Estimated by a model fitted to DFT

Task: estimate the surrogate HSE06 result for a nearest-neighbor Sn_Si–Ti_Si pair in 4H-SiC (P63mc, hexagonal).
Answer: pairing energy (energy cost of separating the pair) for E_F = E_v + E_g/2 -0.01 eV